ML-HSE06 gives C6H15NO2 in P-1 an ε∞ of 2.30.
ML-r2SCAN gives NaCaMgAlSi4O12 in P-1 an ε∞ of 2.65.
ML-r2SCAN and r2SCAN+rVV10 predicts that Mo8H12FeK2N12 in R-3 has an ε∞ of 7.94.
ML-r2SCAN and r2SCAN+rVV10 predicts that Ba3TeSe2 in P-3m1 has an ε∞ of 5.00.
ML-r2SCAN predicts that Tl4TiO4 in I-4 has an ε_elec from r2SCAN of 6.08.
ML-HSE06 gives Ag2Y2TeSe3 in P21 an ε∞ of 7.67.
ML-HSE06, on the structure from r2SCAN+U gives Cd2MnTiO5 in P-6m2 an ε∞ of 4.78.
ML-HSE06 predicts that MgBeZn2Ge4As4C4 in P1 has an ε∞ of 10.5.
ML-r2SCAN gives HgSiO3 in P2_1/c an ε∞ of 3.51.
ML-r2SCAN and r2SCAN+rVV10 predicts that CdB4P2H4Cl2 in C2/m has an ε∞ of 3.86.
ML-HSE06 gives K3YGe2O7 in P6_3/mmc an ε∞ of 2.71.
ML-r2SCAN and r2SCAN+rVV10 gives Rb24CdHg3Se16 in P-1 an ε∞ of 3.70.
ML-r2SCAN and HSE06 gives Ba3YbRu2O9 in C2/c an ε∞ of 5.55.
ML-r2SCAN+U and HSE06 predicts that InSnMoO6 in P4_2nm has an ε∞ of 5.06.
ML-r2SCAN predicts that Ca3BiSb in Pmmn has an ε∞ of 9.6.
ML-HSE06 gives CaTiO3 in C2/c an ε∞ of 3.57.
ML-r2SCAN predicts that KV2TaS4 in Ama2 has an ε_elec from r2SCAN of 12.0.
ML-HSE06 gives C20H14Br2 in P2_1/c an ε∞ of 3.27.
ML-HSE06 gives MgMnGe2O6 in R3 an ε∞ of 3.61.
ML-HSE06 predicts that BaDyAuSe3 in Cmcm has an ε∞ of 6.98.
ML-HSE06 gives NaAg3O2 in Ibam an ε∞ of 5.21.
ML-r2SCAN and HSE06 gives SrCaTe2 in R-3m an ε∞ of 5.49.
ML-r2SCAN and HSE06 gives BaBiF6 in Cm an ε∞ of 2.62.
ML-r2SCAN predicts that HfTh6ZrO16 in R-3m has an ε_elec from r2SCAN of 4.61.